Approximate values from a learned model for materials that may not exist.

Calculations on the (010) surface of Mg3TaIr4 (Pca21) with ML-DFT (r2SCAN) yield a work function of 4.23 eV.
Calculations on the (10-10) surface of KRhSe2 (P31m) with ML-r²SCAN+rVV10 yield a surface energy of 0.71 J/m2.